Machine-learning estimates for materials that may not exist (not first-principles results).

Compound & Symmetry & Case & Functional & Remark & Result \\
\hline
TcPd$_5$ intermetallic & C2/m & neutral Pd vacancy (V$_\text{Pd}$), Pd-rich & ML-DFT-r2SCAN & - & E$_f$ 1.3 eV \\
a-Ti-La-Bi-O (cation ratio Ti:La:Bi = 34:35:31) & - & - & ML-r2SCAN with HSE06's shift & a learned potential made the glass; this method failed a lab check & estimated Tauc gap energy E$_T$ 3.7 eV \\